Estimates from a network trained on simulations for materials that may not exist:

Calculations on LaPSe4 (I41/acd) with ML-r2SCAN yield a net spin moment of 0.000 μB/atom.